## a-Te–W–Nb–O (22.5 at.% Te, 6.8 at.% W, 1.5 at.% Nb and 69.2 at.% O)
ML-r2SCAN results
remark: a learned potential made the glass
total dielectric constant (electronic + ionic): 25.0

## amorphous Ga52Ti28Si20 oxide
ML-r2SCAN results
remark: a learned potential made the glass
total dielectric constant (electronic + ionic): 11.7

## a-AsS (atomic ratio As:S = 44:56)
ML-r2SCAN results
remark: a learned potential made the glass
total dielectric constant (electronic + ionic): 9.2

## a-HfGeTe (atomic ratio Hf:Ge:Te = 18:10:72)
ML-r2SCAN results
remark: a learned potential made the glass
total dielectric constant (electronic + ionic): 24.7

## a-Zn–Ge–Ga–Sn–O (17.3 at.% Zn, 12.9 at.% Ge, 6.8 at.% Ga, 3.2 at.% Sn and 59.8 at.% O)
ML-r2SCAN results
remark: a learned potential made the glass
total dielectric constant (electronic + ionic): 11.2

## a-Al–Si–Hf–O (17 at.% Al, 15.2 at.% Si, 4 at.% Hf and 63.8 at.% O)
ML-r2SCAN results
remark: a learned potential made the glass
total dielectric constant (electronic + ionic): 6.93

## a-SnGeSe (atomic ratio Sn:Ge:Se = 7:39:54)
ML-r2SCAN results
remark: a learned potential made the glass
total dielectric constant (electronic + ionic): 21.3

## amorphous Ga48Zn26In26 oxide
ML-r2SCAN results
remark: a learned potential made the glass
total dielectric constant (electronic + ionic): 13.1

## a-GaGeAsSe (atomic ratio Ga:Ge:As:Se = 7:41:23:29)
ML-r2SCAN results
remark: a learned potential made the glass
total dielectric constant (electronic + ionic): 19.9

## amorphous Si24C25B35N16 at 2.307 g/cm³
ML-r2SCAN results
remark: a learned potential made the glass
total dielectric constant (electronic + ionic): 11.5

## a-Ge–Al–La–O (25.5 at.% Ge, 7 at.% Al, 2.4 at.% La and 65.1 at.% O)
ML-r2SCAN results
remark: a learned potential made the glass
total dielectric constant (electronic + ionic): 8.1

## a-Nb–Zr–Hf–O (18.7 at.% Nb, 8.8 at.% Zr, 2.7 at.% Hf and 69.8 at.% O)
ML-r2SCAN results
remark: a learned potential made the glass
total dielectric constant (electronic + ionic): 22.6

## amorphous In57Ga23Sn20 oxide
ML-r2SCAN results
remark: a learned potential made the glass
total dielectric constant (electronic + ionic): 15.0

## amorphous Sb34Ge41Te25
ML-r2SCAN results
remark: a learned potential made the glass
total dielectric constant (electronic + ionic): 35.7

## a-Si–Al–P–Mg–O (23.1 at.% Si, 6.2 at.% Al, 3.1 at.% P, 2.1 at.% Mg and 65.5 at.% O)
ML-r2SCAN results
remark: a learned potential made the glass
total dielectric constant (electronic + ionic): 4.47

## a-Ti–Hf–Sr–Ge–O (25.8 at.% Ti, 3.8 at.% Hf, 3.1 at.% Sr, 1.7 at.% Ge and 65.6 at.% O)
ML-r2SCAN results
remark: a learned potential made the glass
total dielectric constant (electronic + ionic): 25.3